Approximate values from a learned model for real and hypothetical materials (not calculations).

| formula | space group | functional | remark | result |
|---|---|---|---|---|
| melt-quenched amorphous Ga65Sb17Te12As6 | - | ML-r²SCAN+rVV10 | a learned potential made the glass | density 5.62 g/cm³ |
| Ag (001) in contact with CaMoO4 (112) | - | ML-r²SCAN+rVV10 with HSE06 band edges | - | electron barrier 0.63 eV |
| melt-quenched amorphous Te45Ge25Sb19Ga11 | - | ML-r²SCAN+D3 | a learned potential made the glass | predicted gap without tail states 1.02 eV |
| melt-quenched amorphous HfO2-PbO-GeO2-SiO2 (22 mol% PbO, 17 mol% GeO2 and 12 mol% SiO2, balance HfO2) | - | ML-r²SCAN with HSE06's shift | a learned potential made the glass; this method failed a lab check | predicted Tauc gap 4.30 eV |
| CsTaBr6 (10-1) surface | C2/c | ML-r²SCAN+rVV10 | - | ionization energy 6.98 eV |
| LaMnNi2 (102) surface | P4/mmm | ML-r²SCAN | - | work function 3.14 eV |
| NASICON-type SrTi4(PO4)6 | - | ML-HSE | - | electronic permittivity 3.27 |
| rhombohedral Ba2BiSbO6 (01-12) on a monoclinic Sc2Si2O7 (110) substrate, fit 3 | - | ML-r²SCAN+rVV10 | this method failed a lab check | work of separation 1.00 J/m² |